Approximate values from a learned model for known or invented materials

Calculations on CaLa$_{2}$SnO$_{6}$ (space group P2$_{1}$/c, monoclinic) with an ML model of an optimally tuned hybrid with spin-orbit coupling yield an estimated VBM–CBM gap of 6.71 eV.

Calculations on La5MgReIr (space group Cm) with ML-DFT-HSE06 yield an estimated VBM–CBM gap of 0.00 eV.

Calculations on Ag$_{2}$NbO$_{2}$(PO$_{4}$) (space group C2/m, monoclinic) with ML-DFT-HSE06 yield an estimated VBM–CBM gap of 3.62 eV.

With ML-DFT-HSE06, we obtain for Cd5B6O14 (space group Cmc21) an estimated VBM–CBM gap of 3.98 eV.

Calculations on CuAl$_{2}$Br$_{8}$ (space group P2$_{1}$/c, monoclinic) with ML-DFT-HSE06 yield an estimated VBM–CBM gap of 2.06 eV.

Calculations on MgBiPO$_{5}$ (space group C2/c, monoclinic) with ML-DD-r²SCANH yield an estimated VBM–CBM gap of 5.29 eV.

With ML-DFT-HSE06, we obtain for Li$_{6}$Ni$_{3}$Ge$_{3}$Se$_{4}$S$_{8}$ (space group P-4m2, tetragonal) an estimated VBM–CBM gap of 1.97 eV.

Calculations on C$_{44}$H$_{24}$N$_{4}$ (space group P-1, triclinic) with ML-DFT-HSE06 yield an estimated VBM–CBM gap of 1.61 eV.

With ML-DFT-HSE06, we obtain for CuTeF$_{6}$ (space group P-1, triclinic) an estimated VBM–CBM gap of 2.46 eV.

Calculations on Hf$_{3}$Zr$_{6}$Ti$_{4}$Si$_{2}$N$_{20}$ (space group P2$_{1}$, monoclinic) with ML-DFT-HSE06 yield an estimated VBM–CBM gap of 1.52 eV.

Calculations on C8I8N2S (space group P-1) with ML-DFT-HSE06 yield an estimated VBM–CBM gap of 2.30 eV.

With ML-DFT-HSE06, we obtain for Pr$_{3}$RuO$_{6}$ (space group R-3, rhombohedral) (remark: 4f levels left out) an estimated VBM–CBM gap of 2.10 eV.